Learned estimates of DFT results.

* hexagonal La3CuSiS7 (No. 173), diffusion of interstitial copper, ion charge: 1, path: the easiest: ML-r²SCAN+rVV10 on a learned potential's paths migration barrier 0.3 eV
* monoclinic Co2MnS6 (No. 12): ML-hybrid DFT (HSE06) estimated electronic band gap 0.0 eV
* tetragonal As2O5 (No. 115): ML-DFT (r2SCAN) estimated electronic band gap 2.0 eV
* Ba(110)/V2C(111) stack: ML-r²SCAN+rVV10 (remark: this method failed a lab check) work of separation 1.9 J m-2
* Mo3Tl on an a-HfSiO4 substrate, with 2 interfacial O atoms per nm²: ML-DFT (r2SCAN) (remark: a learned potential made the glass; this method failed a lab check) effective work function of the metal on the dielectric 4.5 eV
* orthorhombic PtSi(101)/hexagonal InGaO3(0001) contact: ML-r²SCAN+rVV10 with HSE06 band edges (remark: this method failed a lab check) electron injection barrier 0.0 eV
* IrSn2 on GaP(110): ML-r²SCAN with HSE06 band edges (remark: this method failed a lab check) electron injection barrier 1.4 eV
* Ru(0001) on MgF2(100) (rutile structure): ML-r²SCAN+rVV10 with HSE06 band edges electron injection barrier 3.0 eV